ML-r2SCAN with HSE06's shift predicts that amorphous hafnium aluminum oxynitride (Al/(Hf+Al) = 0.28, N/(N+O) = 0.11) (remark: a learned potential made the glass; this method failed a lab check) has a predicted Tauc band gap of 4.47 eV.
ML-r2SCAN, quasi-harmonic to first order gives SrSiF₆ (R3̄) a r2SCAN-calculated average linear thermal expansivity at T = 300 K of 24.7 ×10⁻⁶ K⁻¹.
ML-r2SCAN+rVV10 with HSE06 band edges predicts that Zn(0001) on Ta2O5(100) (B-type pentoxide structure) has an n-type Schottky barrier height of 0.41 eV.
ML-r²SCAN gives a (001)-oriented surface of SmCo₂P₂ (P4/nmm) a specific surface energy of 1.65 J/m^2.
ML-HSE06+SOC predicts that the GaAs₀.₁₈₇₅Sb₀.₈₁₂₅/AlAs heterojunction, pseudomorphic on GaAs(001) (remark: this method failed a lab check) has a hole barrier from the first layer into the second layer of 1.60 eV.
ML-r2SCAN with HSE06 band edges gives the Tb_Zr defect in orthorhombic Zr₂WO₄(PO₄)₂ (remark: further charges may be stable; 4f levels left out) a transition level ε(-/0) measured from the VBM of 1.47 eV.
ML-HSE06+SOC predicts that the Si₀.₅Ge₀.₅/Si₀.₄₀₆₂₅Ge₀.₅₉₃₇₅ heterojunction, pseudomorphic on Si(001) (remark: this method failed a lab check) has a hole barrier from the first layer into the second layer of -0.10 eV.
ML-r²SCAN gives Ti₁₁Ge₄Si (I422) an ωp of 2.16 eV.
ML-r²SCAN gives Ca₂InSi₂ (Cmmm) a bulk modulus K of 53 GPa.
ML-r2SCAN+rVV10 predicts that amorphous Te₀.₅₅Ge₀.₂₄Sb₀.₂₁ (remark: a learned potential made the glass) has a Young's modulus of 23.5 GPa.
ML-r²SCAN predicts that HfNbSnC (P6̄m2) has a predicted E_gap of 0.00 eV.
ML-r²SCAN gives Sc₄S₃ (Cmmm) an ωp of 3.08 eV.
ML-r²SCAN predicts that a Rh₃Ti electrode on a-Al₂O₃ (remark: a learned potential made the glass) has a rigid work of separation of 1.83 J/m^2.
ML-r2SCAN+rVV10 with HSE06 band edges predicts that an In(101)/SnO₂(110) stack has an n-type Schottky barrier height of -0.49 eV.
ML-HSE06 gives the Al_Mg defect in BaMg₂Sb₂ (P3̄m1) (remark: further charges may be stable) a transition level ε(0/+) measured from the VBM of 1.36 eV.
ML-r²SCAN gives LiHgPb₂ (Pmma) a bulk modulus K of 35.3 GPa.